Estimates for ideal, clean interfaces

* I41/amd Sn(101) on Pm-3m TmIn3(110): ML-estimated r2SCAN+rVV10 interface separation energy 1.5 J/m2
* Ru(0001) on top of NaInSe2(11-20): ML-estimated r2SCAN+rVV10 (remark: this method failed a lab check: work of separation) interface separation energy 2.09 J/m2
* Pm-3m RuAl(100) on F-43m NbRuSb(100): ML-estimated r2SCAN+rVV10 (remark: this method failed a lab check: work of separation) interface separation energy 3.75 J/m2
* ZnTiO3(10−14) with a Ce(001) overlayer: ML-estimated r2SCAN+rVV10 (remark: this method failed a lab check: a work of adhesion's change between two substrates) work of interfacial separation per unit area 2.29 J/m2
* YIr2(100) on top of ZrSiS(001): ML-estimated r2SCAN+rVV10 interface separation energy 1.88 J/m2
* Cr(100) on top of MnS(100): ML-estimated r2SCAN+rVV10 (remark: this method failed a lab check: work of separation) interface separation energy 1.6 J/m2
* Ti2InN(10-10) on top of BaMg2Bi2(10-11): ML-estimated r2SCAN+rVV10 (remark: this method failed a lab check: work of separation) interface separation energy 0.9 J/m2
* BaF2(110) with a Hf(0001) overlayer: ML-estimated r2SCAN+rVV10 (remark: this method failed a lab check: a work of adhesion's change between two substrates) work of interfacial separation per unit area 0.82 J/m2
* ZnSe(110) on top of La2Si2O7(011): ML-estimated r2SCAN+rVV10 interface separation energy 0.56 J/m2
* Hf5Ge3(10-11) on top of VNi3(101): ML-estimated r2SCAN+rVV10 interface separation energy 4.74 J/m2
* HoTe(100) on top of TaRuSb(110): ML-estimated r2SCAN+rVV10 (remark: this method failed a lab check: work of separation) interface separation energy 1.82 J/m2
* Pnnm Pd2B(101) on I4/m Ti5Te4(100): ML-estimated r2SCAN+rVV10 interface separation energy 1.15 J/m2